# Output of a DFT surrogate (not simulated directly)

- AlIn14FeMo2 in P4/mmm, no. 123, (103)-oriented surface: ML-RPBE adsorption energy of atomic oxygen at the GGA-RPBE level -0.7 eV
- Co9Ni2Ti26 in P-3m1, (0001) surface: ML-RPBE RPBE adsorption energy of COOH -2.3 eV
- Pt2CdIn2 in P-3m1, no. 164, (01-11)-oriented surface: ML-r2SCAN r²SCAN ΔE_ads(Cl) -1.0 eV
- TaNi4S in R3m, no. 160, (12-32)-oriented surface: ML-RPBE RPBE adsorption energy of CO -1.5 eV
- TlErTe2 in R-3m, no. 166, (0001)-oriented surface: ML-RPBE adsorption energy of atomic carbon at the GGA-RPBE level 4.8 eV
- NbRuB in Pmma, no. 51, (311)-oriented surface: an ML model of the study of adsorption in HSE06 (starting from r²SCAN's structures) energy of hydrogen adsorption with the Heyd–Scuseria–Ernzerhof (HSE06) functional -1.1 eV
- V3MnC2 in R-3m, no. 166, (11-20)-oriented surface: an ML model of the study of adsorption in HSE06 (starting from r²SCAN's structures) energy of oxygen adsorption with the Heyd–Scuseria–Ernzerhof (HSE06) functional -2.5 eV
- CaMg in Pm-3m, (100) surface: ML-RPBE RPBE adsorption energy of CO -1.2 eV
- Zr17Ge18 in C2/m, no. 12, (010)-oriented surface: ML-r2SCAN r²SCAN ΔE_ads(O) -1.7 eV
- Mg2TaNi20O6 in Fm-3m, no. 225, (111)-oriented surface: ML-RPBE adsorption energy of atomic hydrogen at the GGA-RPBE level -0.6 eV
- Pt4Cu in R-3m, (0001) surface: ML-RPBE RPBE adsorption energy of CH3 0.9 eV
- IrCo2B in Pnma, (110) surface: an ML model of the study of adsorption in HSE06+D4 (starting from r²SCAN's structures) O adsorption energy (HSE06+D4) -0.6 eV